Approximate values: calculated results with some random noise added.

The approximate HSE06 + spin-orbit coupling result for the VBO (AlAs − In0.5Al0.5P) of the AlAs–Al0.5In0.5P heterointerface, strained to AlP0.625Sb0.375 (001) is about 0.22 eV.
Density functional theory with approximate HSE06 + spin-orbit coupling puts the VBO (Ge − Hg0.3125Mg0.6875S) for the Ge–Mg0.6875Hg0.3125S heterointerface, strained to Ge (110) at about 2.17 eV.
If approximate HSE06 + spin-orbit coupling is used for the Cd0.75Hg0.25S–Zn0.0625Cd0.9375S0.75Se0.25 heterointerface, strained to InP (110), the resulting VBO (Hg0.25Cd0.75S − Zn0.0625Cd0.9375S0.75Se0.25) is about -0.24 eV.
Q: What is the approximate dielectric-dependent hybrid + spin-orbit coupling VBO (β-AlIn0.5Ga0.5O3 − β-Ga2O3) for the β-AlGa0.5In0.5O3–β-Ga2O3 heterointerface, strained to β-AlIn0.5Ga0.5O3 (−201) (remark: this method failed a lab check: barrier for holes)? A: 0.11 eV.
Q: What is the approximate HSE06 + spin-orbit coupling VBO (ZnS0.625Te0.375 − In0.0625Al0.125Ga0.8125As) for the ZnTe0.375S0.625–In0.0625Al0.125Ga0.8125As heterointerface, strained to Ge (110)? A: about -0.55 eV.
The approximate HSE06 + spin-orbit coupling number for the VBO (Si0.1875Ge0.8125 − Ge) of the Ge0.8125Si0.1875–Ge heterointerface, strained to Si0.75Ge0.25 (110) is -0.2 eV.
In the case of the Na0.5K0.5TaO3–NaNbO3 heterointerface, strained to NaNbO3 (001), the VBO (K0.5Na0.5TaO3 − NaNbO3) from approximate dielectric-dependent hybrid + spin-orbit coupling is about 0.03 eV.
For the GaSb–Al0.1875In0.8125As heterointerface, strained to GaSb (110), we find the approximate HSE06 + spin-orbit coupling VBO (GaSb − In0.8125Al0.1875As) to be about 0.68 eV.
We consider the Sn0.0625Si0.9375–Si0.21875Ge0.6875Sn0.09375 heterointerface, strained to Si0.28125Ge0.71875 (110), for which the approximate HSE06 + spin-orbit coupling VBO (Si0.9375Sn0.0625 − Si0.21875Ge0.6875Sn0.09375) is -0.79 eV.
Here the VBO (InP − ZnS0.1875Te0.8125) for InP/ZnS0.1875Te0.8125 on InP(110) is given by approximate HSE06 + spin-orbit coupling as -0.35 eV.
Going by approximate dielectric-dependent hybrid + spin-orbit coupling, the VBO (β-Al0.5In0.25Ga1.25O3 − β-Al0.5Ga1.5O3) for the β-Al0.5In0.25Ga1.25O3–β-Ga1.5Al0.5O3 heterointerface, strained to β-Ga2O3 (010) (remark: this method failed a lab check: barrier for holes) should be 0.1 eV.
Using approximate HSE06 + spin-orbit coupling, we find that the VBO (InP − In0.5Al0.5As0.5625P0.4375) for the InP–In0.5Al0.5As0.5625P0.4375 heterointerface, strained to InP (001) is about -0.27 eV.
